Machine-learning estimates, not calculations

{"compound": "polar orthorhombic HfO2", "system": "substitutional Si on the Hf sublattice next to W substituting for Hf", "method": "estimated HSE06", "binding energy associated with Si_Hf(+1) + W_Hf(+2) + h⁺ → Si_Hf–W_Hf(+4) [eV]": 0.21}
{"compound": "HfZrO4", "space_group": "Pc", "system": "Cr interstitial immediately neighbouring one Re atom in place of a host Zr atom, an ordered alloy", "method": "ML-estimated HSE06", "energy lowering upon pairing, Re_Zr(0) + Cr_i(+1) → Re_Zr–Cr_i(+1) [eV]": 0.8}
{"compound": "rutile TiO2", "space_group": "P42/mnm", "system": "nearest-neighbor pair of an extra, interstitial manganese atom and lutetium replacing a titanium atom", "method": "estimated HSE06", "binding energy for all-neutral constituents [eV]": 2.65}
{"compound": "wurtzite AlN", "system": "complex of a chlorine atom occupying a nitrogen site and a V_Al vacancy", "method": "ML-predicted HSE06", "binding energy of the pair in charge state -1 [eV]": 4.62}
{"compound": "fluorite CeO2", "system": "tungsten replacing a cerium atom next to the cerium vacancy", "method": "estimated HSE06", "pair binding energy at total charge -2 [eV]": 1.71}
{"compound": "rutile GeO2", "system": "substitutional tin on the germanium sublattice paired with a missing oxygen atom", "method": "ML-predicted HSE06", "binding energy at E_F = the valence band's top [eV]": -0.05}
{"compound": "InGaZnO4", "space_group": "P2/m", "system": "nearest-neighbor pair of Si at an In site and substitutional Ag on the In sublattice, an ordered alloy", "method": "ML-predicted HSE06", "binding energy (positive if they attract) (Ag_In(-2) + Si_In(+1) → Ag_In–Si_In(-1)) [eV]": 0.95}
{"compound": "hafnon (HfSiO4)", "system": "sodium interstitial beside niobium in place of one silicon atom", "method": "estimated HSE06", "complex binding energy for total charge 0 [eV]": 1.04}
{"compound": "2H-WSe2", "space_group": "P63/mmc", "system": "carbon substituting for selenium paired with a tellurium atom occupying a selenium site", "method": "surrogate HSE06", "fixed-charge binding energy for C_Se(-2) + Te_Se(0) → C_Se–Te_Se(-2) [eV]": 0.2}
{"compound": "bixbyite In2O3", "space_group": "Ia-3", "system": "Hf substituting for In next to B on the In sublattice", "method": "estimated HSE06", "fixed-charge binding energy for B_In(0) + Hf_In(+1) → B_In–Hf_In(+1) [eV]": 0.18}
{"compound": "diamond cubic Si", "space_group": "Fd-3m", "system": "Fe-on-Si substitution directly beside substitutional Pd on the Si site", "method": "surrogate HSE06", "fixed-charge binding energy (q = +1) [eV]": 0.84}
{"compound": "Si2N2O", "space_group": "Cmc21", "system": "missing N atom beside the N vacancy", "method": "ML-predicted HSE06", "charge-neutral pair binding energy [eV]": 1.53}
{"compound": "zinc-blende SiGe", "system": "As replacing a Ge atom paired with P on the Si site, an ordered alloy", "method": "ML-estimated HSE06", "binding energy (positive if they attract) (between neutral defects) [eV]": 0.44}
{"compound": "zinc-blende ZnS", "system": "Ag on Zn's site next to Na on Zn's site", "method": "estimated HSE06", "complex binding energy for total charge -2 [eV]": -0.4}
{"compound": "wurtzite ZnO", "system": "complex of a lithium interstitial and a manganese interstitial", "method": "estimated HSE06", "E_B (neutral) [eV]": 0.27}
{"compound": "sapphire (Al2O3)", "system": "As on O's site next to Si on O's site", "method": "ML-estimated HSE06", "binding energy (positive if they attract) (As_O(+1) + Si_O(+4) → As_O–Si_O(+5)) [eV]": 2.64}
{"compound": "zinc-blende GaAs", "system": "extra Na atom between lattice sites directly beside an interstitial Na atom", "method": "estimated HSE06", "charge-neutral pair binding energy [eV]": -0.11}
{"compound": "germanium", "system": "Cu on Ge's site next to Pt on Ge's site", "method": "ML-estimated HSE06", "binding energy for E_F pinned at the conduction band's bottom [eV]": 0.53}
{"compound": "m-ZrO2", "system": "In on Zr's site next to Nb on Zr's site", "method": "surrogate HSE06", "binding energy (positive if they attract) (between neutral defects) [eV]": 3.5}
{"compound": "hexagonal La2O3", "system": "substitutional N on the O sublattice paired with Si in place of one La atom", "method": "estimated HSE06", "energy lowering upon pairing, N_O(-1) + Si_La(-1) → N_O–Si_La(-2) [eV]": 0.38}
{"compound": "low quartz (SiO2)", "system": "H_i-N_i pair", "method": "ML-predicted HSE06", "binding energy (positive if they attract) (between neutral defects) [eV]": 5.21}
{"compound": "In0.5Ga0.5As, with In and Ga in alternate (001) planes (the real alloy is mostly random)", "system": "Be_Ga-Sc_In pair", "method": "ML-HSE06", "charge-neutral pair binding energy [eV]": -0.04}
{"compound": "β-Ga2O3", "system": "N_O substitution next to a W_Ga substitution", "method": "ML-estimated HSE06", "binding energy of the pair in charge state +2 [eV]": 1.51}
{"compound": "rutile SnO2", "system": "Y occupying one Sn site immediately neighbouring one Mg atom in place of a host Sn atom", "method": "ML-estimated HSE06", "binding energy (positive if they attract) (Mg_Sn(-2) + Y_Sn(-1) → Mg_Sn–Y_Sn(-3)) [eV]": -0.73}